These calculated values have been blurred a little, so none is exact

compound & space group & case & method & remark & result \\
\hline
alpha-quartz SiO2 & - & single C atom replacing Si in the first coordination shell of Mg at a site normally held by Si & approximate HSE06 & C_Si–Mg_Si can rearrange into a lower defect & transition level below conduction band (-1/-2) 4.55 eV \\
MgO & Fm-3m & one Na atom in place of a host Mg atom in the first coordination shell of Sc occupying one Mg site & approximate HSE06 & at or just beyond a band edge in HSE06 & ε(0/-1) measured down from the conduction band edge -0.38 eV \\